Surrogate-model predictions

* Er(0001) grown on Hf3AlN(001): ML-r2SCAN+rVV10 work of separation 2.84 J m-2
* Cmmm Ta5B6(010) on Pm-3n V3Ge(110): ML-r2SCAN+rVV10 work of separation 6.16 J m-2
* MgI2(0001) grown on SrO2(001): ML-r2SCAN+rVV10 work of separation 0.25 J m-2
* YMg(100) grown on ZnO(10-10): ML-r2SCAN+rVV10 (remark: this method failed a lab check: work of separation) work of separation 2.46 J m-2
* Y(0001)/LiGaO2(100): ML-r2SCAN+rVV10 (remark: this method failed a lab check: a work of adhesion's change between two substrates) work of separation 2.7 J m-2
* BaAg5(0001) grown on SrIn2O4(100): ML-r2SCAN+rVV10 (remark: this method failed a lab check: work of separation) work of separation 2.08 J m-2
* Ba4As2O(001) grown on KBr(100): ML-r2SCAN+rVV10 work of separation 0.31 J m-2
* Cu2CdSnTe4(101) grown on hexagonal GaN(11-20): ML-r2SCAN+rVV10 work of separation 0.8 J m-2
* BeO(10-10) grown on In2Si2O7(010): ML-r2SCAN+rVV10 work of separation 0.94 J m-2
* Fm-3m VH2(111) on Pnma HfSi(001): ML-r2SCAN+rVV10 work of separation 2.24 J m-2
* La2GeI2(0001) grown on CeO2(111): ML-r2SCAN+rVV10 work of separation 0.25 J m-2
* ZrN(100) grown on Sn(101): ML-r2SCAN+rVV10 work of separation 1.37 J m-2